Surrogate-model predictions

| compound | theory | remark | work of separation [J/m²] |
|---|---|---|---|
| Zn(0001) on LaScO3(001) (orthorhombic perovskite structure) | ML-predicted r2SCAN+rVV10 | this method failed a lab check: a work of adhesion's change between two substrates | 0.87 |
| Im-3m Fe(111) on I41/amd ScVO4(101) | ML-predicted r2SCAN+rVV10 | this method failed a lab check: work of separation | 1.44 |
| Pm-3m TaIr3(111) on a P2_1 Te2O5(001) substrate | ML-predicted r2SCAN+rVV10 | this method failed a lab check: work of separation | 2.03 |
| Fe(110)/CoSi(001) interface | ML-predicted r2SCAN+rVV10 | this method has passed no lab check, and failed one on pairs that react | 3.75 |
| Pnma TiSi(210) on a Pm-3m Na3OCl(100) substrate | ML-predicted r2SCAN+rVV10 | this method failed a lab check: work of separation | 1.3 |
| Pm-3m PdCu3(100) on a Pca2_1 HfO2(100) substrate | ML-predicted r2SCAN+rVV10 | this method failed a lab check: work of separation | 1.34 |
| P6_3/mmc Ti2GaC(0001) on an I4/mmm TiAl3(112) substrate | ML-predicted r2SCAN+rVV10 | - | 3.95 |
| Rh(001)/Si-terminated La2SiO5(010) interface | ML-predicted r2SCAN+rVV10 | this method failed a lab check: a work of adhesion's change between two substrates | 1.18 |
| Immm Nb3B4(101) on P63/mmc Zr(10-10) | ML-predicted r2SCAN+rVV10 | - | 5.29 |
| Fm-3m Mg2Si(110) on P4/nmm SnO(001) | ML-predicted r2SCAN+rVV10 | - | 0.41 |
| Pm-3m Ti3AlN(111) on a Pnma Cr3C(010) substrate | ML-predicted r2SCAN+rVV10 | - | 5.2 |
| P-3m1 Ba3MgNb2O9(01-11) on a P6_3/mmc WSe2(0001) substrate | ML-predicted r2SCAN+rVV10 | - | 0.53 |